Formula & Method & Remark & Result \\
\hline
β-Al0.75Ga1.25O3/β-AlGaO3 on β-AlIn0.25Ga0.75O3(−201) & an ML model of a dielectric-dependent hybrid + spin-orbit coupling & this method failed a lab check & valence-band edge of β-Al$_{0.75}$Ga$_{1.25}$O$_3$ above that of β-AlGaO$_3$ 0.07 eV \\
junction between β-Al$_{1.25}$In$_{0.25}$Ga$_{0.5}$O$_3$ and β-(Al$_{0.25}$Ga$_{0.75}$)$_2$O$_3$ grown on β-AlGaO$_3$($\bar{2}$01) & an ML model of a dielectric-dependent hybrid + spin-orbit coupling & this method failed a lab check & valence-band edge of β-Al$_{1.25}$In$_{0.25}$Ga$_{0.5}$O$_3$ above that of β-Al$_{0.5}$Ga$_{1.5}$O$_3$ -0.02 eV \\
KNbO3/LaAl0.75Y0.25O3 on AgSbO3(001) & an ML model of a dielectric-dependent hybrid + spin-orbit coupling & this method failed a lab check & valence-band edge of KNbO$_3$ above that of LaAl$_{0.75}$Y$_{0.25}$O$_3$ -0.01 eV \\
β-Al1.5Ga0.5O3/β-Ga2O3 on β-Ga2O3(010) & an ML model of a dielectric-dependent hybrid + spin-orbit coupling & this method failed a lab check & valence-band edge of β-Al$_{1.5}$Ga$_{0.5}$O$_3$ above that of β-Ga$_2$O$_3$ -0.12 eV \\